A fitted model's guesses for real and hypothetical materials (not calculations)

ML-DFT-r2SCAN run on a-SiO2/(Sc,Ta)Ox/a-HfO2 (interlayer with Sc:Ta = 50:50 and 10.9×10¹⁴ cations cm⁻²) (remark: a learned potential made the glass; this method failed a lab check; the HfO2 is largely crystalline) finished: threshold shift = -0.094 V
ML-DFT-r2SCAN run on a-SiO2/(Ga,Sr)Ox/a-HfO2 (interlayer with Ga:Sr = 50:50 and 10.9×10¹⁴ cations cm⁻²) (remark: a learned potential made the glass; this method failed a lab check; the HfO2 is largely crystalline) finished: threshold shift = -0.619 V
ML-DFT-r2SCAN run on (Ca,Po)Ox-inserted amorphous SiO2/HfO2 (inserted cations: 75% Ca, 25% Po) (remark: a learned potential made the glass; this method failed a lab check; the HfO2 is largely crystalline) finished: threshold shift = -0.982 V
ML-DFT-r2SCAN run on a-SiO2/(P,Y)Ox/a-HfO2 (interlayer with P:Y = 50:50 and 3.6×10¹⁴ cations cm⁻²) (remark: a learned potential made the glass; this method failed a lab check; the HfO2 is largely crystalline) finished: threshold shift = -0.332 V
ML-DFT-r2SCAN run on TbO_x-inserted amorphous SiO2/HfO2 (remark: a learned potential made the glass; this method failed a lab check; the HfO2 is largely crystalline) finished: threshold shift = -0.410 V
ML-DFT-r2SCAN run on (Ce,Li)Ox-inserted amorphous SiO2/HfO2 (inserted cations: 50% Ce, 50% Li) (remark: a learned potential made the glass; this method failed a lab check; the HfO2 is largely crystalline) finished: threshold shift = -0.726 V
ML-DFT-r2SCAN run on (Ho,Rb)Ox-inserted amorphous SiO2/HfO2 (inserted cations: 75% Ho, 25% Rb) (remark: a learned potential made the glass; this method failed a lab check; the HfO2 is largely crystalline) finished: threshold shift = -0.762 V
ML-DFT-r2SCAN run on TiO_x-inserted amorphous SiO2/HfO2 (remark: a learned potential made the glass; this method failed a lab check; the HfO2 is largely crystalline) finished: threshold shift = -0.090 V
ML-DFT-r2SCAN run on (Ti,Zr)Ox-inserted amorphous SiO2/HfO2 (inserted cations: 75% Ti, 25% Zr) (remark: a learned potential made the glass; this method failed a lab check; the HfO2 is largely crystalline) finished: threshold shift = -0.066 V
ML-DFT-r2SCAN run on (Ce,Ge)Ox-inserted amorphous SiO2/HfO2 (inserted cations: 75% Ce, 25% Ge) (remark: a learned potential made the glass; this method failed a lab check; the HfO2 is largely crystalline) finished: threshold shift = -0.467 V
ML-DFT-r2SCAN run on (Po,Yb)Ox-inserted amorphous SiO2/HfO2 (inserted cations: 75% Po, 25% Yb) (remark: a learned potential made the glass; this method failed a lab check; the HfO2 is largely crystalline) finished: threshold shift = -0.770 V
ML-DFT-r2SCAN run on amorphous SiO2/HfO2 with an oxide layer of 50% Be and 50% Y (remark: a learned potential made the glass; this method failed a lab check; the HfO2 is largely crystalline) finished: threshold shift = -0.192 V
ML-DFT-r2SCAN run on amorphous SiO2/HfO2 with an oxide layer of 75% Ho and 25% Ta (remark: a learned potential made the glass; this method failed a lab check; the HfO2 is largely crystalline) finished: threshold shift = -0.235 V
ML-DFT-r2SCAN run on (Sn,Tc)Ox-inserted amorphous SiO2/HfO2 (inserted cations: 75% Sn, 25% Tc) (remark: a learned potential made the glass; this method failed a lab check; the HfO2 is largely crystalline) finished: threshold shift = -0.068 V
ML-DFT-r2SCAN run on amorphous SiO2/HfO2 with an oxide layer of 50% Bi and 50% Ta (remark: a learned potential made the glass; this method failed a lab check; the HfO2 is largely crystalline) finished: threshold shift = -0.465 V
ML-DFT-r2SCAN run on (Tm,U)Ox-inserted amorphous SiO2/HfO2 (inserted cations: 75% Tm, 25% U) (remark: a learned potential made the glass; this method failed a lab check; the HfO2 is largely crystalline) finished: threshold shift = -0.158 V
ML-DFT-r2SCAN run on amorphous SiO2/HfO2 with an oxide layer of 75% Ra and 25% Be (remark: a learned potential made the glass; this method failed a lab check; the HfO2 is largely crystalline) finished: threshold shift = -0.974 V
ML-DFT-r2SCAN run on (Rb,V)Ox-inserted amorphous SiO2/HfO2 (inserted cations: 50% Rb, 50% V) (remark: a learned potential made the glass; this method failed a lab check; the HfO2 is largely crystalline) finished: threshold shift = -1.223 V
ML-DFT-r2SCAN run on (Dy,V)Ox-inserted amorphous SiO2/HfO2 (inserted cations: 50% Dy, 50% V) (remark: a learned potential made the glass; this method failed a lab check; the HfO2 is largely crystalline) finished: threshold shift = -0.222 V
ML-DFT-r2SCAN run on (Ba,Tc)Ox-inserted amorphous SiO2/HfO2 (inserted cations: 75% Ba, 25% Tc) (remark: a learned potential made the glass; this method failed a lab check; the HfO2 is largely crystalline) finished: threshold shift = -1.055 V
ML-DFT-r2SCAN run on amorphous SiO2/HfO2 with an oxide layer of 50% Sn and 50% Ho, at 10.9×10¹⁴ cations/cm² (remark: a learned potential made the glass; this method failed a lab check; the HfO2 is largely crystalline) finished: threshold shift = -0.177 V
ML-DFT-r2SCAN run on (Ra,Gd)Ox-inserted amorphous SiO2/HfO2 (inserted cations: 75% Ra, 25% Gd) (remark: a learned potential made the glass; this method failed a lab check; the HfO2 is largely crystalline) finished: threshold shift = -0.967 V
ML-DFT-r2SCAN run on (Ra,Ga)Ox-inserted amorphous SiO2/HfO2 (inserted cations: 75% Ra, 25% Ga) (remark: a learned potential made the glass; this method failed a lab check; the HfO2 is largely crystalline) finished: threshold shift = -0.905 V
ML-DFT-r2SCAN run on (Ca,Ce)Ox-inserted amorphous SiO2/HfO2 (inserted cations: 75% Ca, 25% Ce) (remark: a learned potential made the glass; this method failed a lab check; the HfO2 is largely crystalline) finished: threshold shift = -0.752 V